# Learned estimates of DFT results for known or invented materials (not first-principles results)

We ran ML-r²SCAN on amorphous Co72Sb28 oxide (remark: a learned potential made the glass) and found that its ε(0) is 13.4.

When O migration by the vacancy mechanism in Cr2P2O7 [C2/m] (charge: 2, path: the easiest) is calculated with ML-HSE06 on a learned potential's paths, the Em is 0.80 eV.

We ran an ML model of a dielectric-dependent hybrid with spin–orbit coupling on β-AlGaO3/β-Al0.5In0.25Ga1.25O3 on β-Al1.25In0.25Ga0.5O3(−201) (remark: this method failed a lab check) and found that its ΔEc (β-Al0.5In0.25Ga1.25O3 relative to β-AlGaO3) is -0.59 eV.

We ran ML-r²SCAN+rVV10 with HSE06 band edges on a kagome CoSn(0001)/tetragonal Cu2WS4(001) Schottky contact (remark: this method failed a lab check) and found that its Ec − EF at the interface is 0.75 eV.

When amorphous SiTaOx (Si:Ta = 58:42) is calculated with ML-r²SCAN (remark: a learned potential made the glass), the ΔEf is -2.92 eV per atom.

When an Y atom occupying a La lattice site (YLa) in KLaMo2O8 [P-3m1, No. 164] (at the chemical potential limit most favorable to the defect) is calculated with ML-r²SCAN with HSE06 band edges (remark: further charges may be stable), the E_form (EF at midgap) is 0.36 eV.

When BaSrMgSbP [Cmc21] (at 300 K) is calculated with ML-r²SCAN+rVV10, the phonon thermal conductivity of the isotopically pure crystal is 2.46 W m⁻¹ K⁻¹.

We ran ML-r²SCAN+rVV10 on amorphous HfAlTiOx (Hf:Al:Ti = 66:25:9) (remark: a learned potential made the glass) and found that its elastic modulus is 150 GPa.

We ran ML-r²SCAN+rVV10 on amorphous Al–As–S (5 at.% Al, 12 at.% As and 83 at.% S) (remark: a learned potential made the glass) and found that its density (d) is 2.32 g/cm^3.

We ran ML-r²SCAN on LiFe2Ir2 [P-4m2, No. 115] and found that its heat of formation is -0.10 eV per atom.

When the (100) surface of NaPt2Al [P4/mmm] is calculated with ML-r²SCAN, the surface energy per unit area is 1.10 J/m².

When Sr2ZnO3 [Fddd, No. 70] is calculated with ML-HSE, the predicted VBM–CBM gap is 3.91 eV.

When the ordered Ta0.5Nb1.5Ti2N3 (111) surface [Fm-3m, No. 225] is calculated with ML-r²SCAN, the workfunction is 4.24 eV.

We ran ML-r²SCAN on the (311) surface of Sr2NiH6 [Fm-3m] and found that its workfunction is 2.66 eV.

We ran ML-r²SCAN on the CaY2Ru (201) surface [P4/mmm, No. 123] and found that its workfunction is 2.89 eV.

We ran ML-r²SCAN on largely disordered La on top of a-ZrO2 (remark: a learned potential made the glass) and found that its W_sep (unrelaxed) is 4.24 J/m².

We ran ML-r²SCAN+rVV10 with HSE06 band edges on F on Te's site in HgGa4Sb4Te [R3m] (in the growth that favours it most) (remark: further charges may be stable) and found that its E_form (EF at midgap) is 1.11 eV.

When the (11-20) surface of Cd2TeSe [P3m1] is calculated with ML-r²SCAN+rVV10, the surface energy per unit area is 0.34 J/m².

We ran ML-r²SCAN on Pb3Ta on top of a-SiO2 (remark: a learned potential made the glass) and found that its W_sep (unrelaxed) is 0.04 J/m².

When SrCa2SbN [P4/mmm, No. 123] (T = 300 K) is calculated with ML-r²SCAN, the phonon thermal conductivity of the isotopically pure crystal is 4.3 W m⁻¹ K⁻¹.

When amorphous Bi72Ni28 oxide is calculated with ML-r²SCAN+rVV10 (remark: a learned potential made the glass), the energy of formation is -1.28 eV per atom.

When amorphous Sb31Ge26Te43 is calculated with ML-r²SCAN+rVV10 (remark: a learned potential made the glass), the elastic modulus is 27.2 GPa.

When the W(111)/1L-PtTe2 junction is calculated with ML-r²SCAN+rVV10, the Wad (unrelaxed) is 2.94 J/m².

We ran ML-r²SCAN on amorphous Fe–Ta–Si (63 at.% Fe, 15 at.% Ta and 22 at.% Si) (remark: a learned potential made the glass) and found that its density (d) is 8.96 g/cm^3.